Values estimated by a neural network for real and hypothetical materials

## AgZnInSe3 (space group Cm), interstitial H
an ML model of the study of a defect (r²SCAN+rVV10, against HSE06's band edges) results
remark: further charges may be stable
defect's formation energy in mid-gap, under the growth that favours it: 1.35 eV